The following values are all machine-learning estimates of the named functional's results, rather than calculations or measurements. Some random noise has been added.

ML-predicted r2SCAN predicts the relaxed work of separation (impurity left on the energetically preferred surface) for an overlayer of Ru(0001) on baddeleyite-type ZrO2(-111) with 13.5 atoms of O per square nanometre at the buried interface (remark: not checked against measurements) to be about 0.31 J/m².
When anti-CdI2-type Ta2C(01-12) coated with Ce(001), with F at a dose of 4.4e14 cm^-2 at the boundary (remark: not checked against measurements) is treated with ML-predicted r2SCAN, the work of separation is 2.54 J/m².
The ML-predicted r2SCAN+rVV10 value of the relaxed work of separation (cost per unit area of detaching the film, with the impurity on the more favourable face) for TiB(210) (FeB structure) covered first with an amount of O equivalent to 0.78 ML and then with Mg(0001) (remark: this method has passed no lab check, and failed one on pairs that react) is about 1.21 J/m2.
For Au(111) on O-ended delafossite-type PtCoO2(0001) with 8.3 atoms/nm² of B between them (remark: not checked against measurements), the work of separation after relaxation at the ML-predicted r2SCAN level of theory is 1.1 J/m2.
The ML-predicted r2SCAN number for the impurity-modified work of separation of the Pd(001)/RuO2(101) (rutile structure) interface with 2.7e14 C atoms per square centimetre (remark: not checked against measurements) is 1.39 J/m².
The table lists the ML-predicted r2SCAN+rVV10 relaxed interfacial work of separation for the Sr(001)/Zr-ended ZrB2(0001) (aluminium diboride structure) boundary decorated with Mg impurities at 1.2e15 cm⁻² (remark: this method has passed no lab check, and failed one on pairs that react) as 1.2 J/m².
In ML-predicted r2SCAN, the film-substrate work of separation (including relaxation, with the impurity remaining on the surface where it is more stable) associated with Os(0001) bonded to tetragonal zirconia-type ZrO2(101) with H at a coverage of 0.14 ML in between (remark: not checked against measurements) is 1.0 J/m2.
Based on ML-predicted r2SCAN, the impurity-modified work of separation for Au(001) on GeO2(100) (rutile structure) with a sheet density of 5.3e14 F atoms per cm² between them (remark: not checked against measurements) is estimated at 0.89 J/m².
ML-predicted r2SCAN+rVV10 | a layer of RuAl(110) on a substrate of B-ended aluminium diboride-type ZrB2(0001) with O at 11.5 atoms per nm² sandwiched between them (remark: this method has passed no lab check, and failed one on pairs that react) | film-substrate work of separation (including relaxation, with the impurity remaining on the surface where it is more stable) | 1.5 J/m2
For the interface between NiAl(110) and γ-LiAlO2-type LiAlO2(100) containing 3.9e14 O atoms per square centimetre (remark: this method failed a lab check: a work of adhesion's change between two substrates), the work of separation (relaxed separated slabs minus the joined interface, per unit area, with the impurity on its preferred side) at the ML-predicted r2SCAN+rVV10 level of theory is 0.51 J/m2.
For the interface between In(101) and tetragonal zirconia-type ZrO2(101) containing O at a dose of 2.6e14 cm^-2 (remark: not checked against measurements), we find the ML-predicted r2SCAN relaxed interfacial work of separation to be about 1.0 J/m2.
As for Co(0001) on zircon-type ScPO4(100) with O at a dose of 6.6e14 cm^-2 trapped beneath the film (remark: not checked against measurements), the relaxed work of separation (cost per unit area of detaching the film, with the impurity on the more favourable face) with ML-predicted r2SCAN comes out at about 0.2 J/m².
The ML-predicted r2SCAN data give the relaxed film-substrate work of separation for Li(110) in contact with ζ-Fe2N-type Mo2C(111) across an interface containing 0.58 ML of B (remark: not checked against measurements) as 3.0 J/m².
With the ML-predicted r2SCAN functional, the relaxed separation work for the Ta(110)-on-Al2O3(11-20) (corundum structure) interface carrying B impurities at 5.6e14 cm⁻² (remark: not checked against measurements) works out to 1.7 J/m2.
